Estimates from a network trained on simulations for materials that may not exist (not first-principles results)

According to ML-r2SCAN shifted to the HSE06 gap, IrLiK2F6 [No. 65] has a νd of 74. At the ML-HSE06 level, CdMg2S3 [No. 9] shows a magnetic moment of 0.000 μ_B/atom. At the ML-r2SCAN level, InAu2Ba4 [No. 65] shows a DOS(EF) (with SOC) of 0.83 per eV per atom. At the ML-r2SCAN level, Zn2Ag2MgLa [No. 164] shows a reflectivity at 633 nm of 62.7 %. At the ML-r2SCAN level, Ti5Si3P [No. 193] shows a daylight transmission at 10 nm thickness of 24.0 %. According to ML-r2SCAN, Ga2InPd3 [No. 129] has a figure of merit ρλ along the optimal transport axis of 10.2 ×10⁻¹⁶ Ω m². At the ML-r2SCAN level, Mg2Cu2O3 [No. 3] shows a volumetric mass density of 4.85 g cm⁻³. According to ML-r2SCAN, amorphous SiP (atomic ratio Si:P = 93:7) (remark: a learned potential made the glass) has a mean coordination of 5.9.